The following values are all machine-learning estimates of the named functional's results, rather than calculations or measurements. Some random noise has been added.

Method: surrogate r²SCAN+rVV10; property: relaxed work of separation (cost per unit area of detaching the film, with the impurity on the more favourable face); structure: Re(0001) bonded to Mo2C(111) (ζ-Fe2N type) with B impurities at 1.0e15 cm⁻² in between (remark: this method has passed no lab check, and failed one on pairs that react); value: 4.66 J/m2.
Note on Sb on the Ge sublattice located at the Ge(001)/ScSi (CrB type) boundary (remark: an idealized interface): segregation energy (dopant energy at the best interface site minus that inside the semiconductor) with surrogate r2SCAN meta-GGA is -1.5 eV.
What does surrogate r²SCAN+rVV10 give for the relaxed adhesion energy (work per area to split the interface, minimized over which surface keeps the impurity) of Sb(0001) on CoSi2(110) (fluorite type) with 10.0 atoms of Mg per square nanometre where the two meet (remark: this method has passed no lab check, and failed one on pairs that react)? about 1.32 J/m2.
In the case of diamond-cubic Ge (No. 227) containing the Al interstitial attached to a monovacancy with two N substituted in its first shell, the sequential binding energy (energy with which the preformed neutral cluster holds one further neutral interstitial) from surrogate HSE06 hybrid DFT is about 4.5 eV.
Checked the surrogate HSE06 hybrid DFT interstitial detachment energy (cost of moving the added interstitial far from the cluster, all species neutral) for diamond-cubic Ge (Fd-3m) containing Cu at an interstitial site attached to a vacancy decorated with two C on adjacent substitutional sites and got about 3.52 eV.
Our surrogate r2SCAN meta-GGA estimate of the segregation energy (negative when the best interface site is more stable than a site inside the semiconductor) for substitutional S at the Si(111) face beneath a layer of NbGe2 (remark: an idealized interface) is -2.3 eV.
Checked the surrogate HSE06 hybrid DFT binding energy E<sub>b</sub> for neutral pair from neutral constituents (energy cost of separating the pair) for the (Zn<sub>Al</sub> + Mn<sub>i</sub>) complex in corundum (Al<sub>2</sub>O<sub>3</sub>) and got 6.6 eV.
With the surrogate HSE06 hybrid DFT functional, the binding energy (positive if they attract) (between neutral defects) for the Hf_Zn–H_Se center in ZnSe works out to 1.46 eV.
